1. Ti₄Mn₁₂Nb₅Mo₅ (Pmn2₁): ML-r2SCAN reflectance (λ = 633 nm) 60.4 %
2. LaIrSn (P6₃/mmc): ML-r2SCAN reflectance (λ = 633 nm) 47.6 %
3. Ag2PdGeSe4 (I-4): ML-r²SCAN+rVV10 reflectance (λ = 633 nm) 20.9 %
4. YScPS (R3m): ML-r2SCAN reflectance (λ = 633 nm) 17.1 %
5. O₂MgAg₆ (P6/mmm): ML-r2SCAN reflectance (λ = 633 nm) 47.0 %
6. ordered Ba₀.₂₅Sr₀.₇₅Al₂ (P3m1): ML-r2SCAN reflectance (λ = 633 nm) 58.5 %
7. Pd₃Ir (Pmmn): ML-r2SCAN reflectance (λ = 633 nm) 75.4 %
8. Y₂PdSc₅ (Cmcm): ML-r2SCAN reflectance (λ = 633 nm) 54.8 %
9. YFe₃GaB (P6/mmm): ML-r2SCAN reflectance (λ = 633 nm) 53.0 %
10. Er₃Cu₄Ge₄ (Immm): ML-r2SCAN reflectance (λ = 633 nm) 47.1 %
11. LaTiTaGe2 (I-4m2): ML-r2SCAN reflectance (λ = 633 nm) 49.4 %
12. HfAg₅ (C2/m): ML-r2SCAN reflectance (λ = 633 nm) 56.1 %
13. ordered SrMg₀.₇₅Zn₀.₂₅ (P4/mmm): ML-r2SCAN reflectance (λ = 633 nm) 54.5 %
14. VPa₂ (P-4): ML-r2SCAN reflectance (λ = 633 nm) 66.9 %
15. BaIr₂In₉ (P6/mmm): ML-r2SCAN reflectance (λ = 633 nm) 63.0 %
16. LaGaFe₈B₄ (C2/m): ML-r2SCAN reflectance (λ = 633 nm) 54.1 %
17. CaNi₂ZnAl (I-4m2): ML-r2SCAN reflectance (λ = 633 nm) 65.2 %
18. Ba₂Yb₂Zn (I4/mmm): ML-r2SCAN reflectance (λ = 633 nm) 57.2 %
19. La₃Cu₂In₇ (Cmmm): ML-r2SCAN reflectance (λ = 633 nm) 58.3 %
20. MgIrPdSn2 (P4/nmm): ML-r2SCAN reflectance (λ = 633 nm) 59.7 %
21. Sr2Mg16Al (R3m): ML-r2SCAN reflectance (λ = 633 nm) 80.6 %
22. InMo₂ (P-3m1): ML-r2SCAN reflectance (λ = 633 nm) 53.8 %
23. Ta₅Re₃ (Im-3m): ML-r2SCAN reflectance (λ = 633 nm) 56.0 %
24. Ti₂CuB₆ (P6/mmm): ML-r2SCAN reflectance (λ = 633 nm) 50.9 %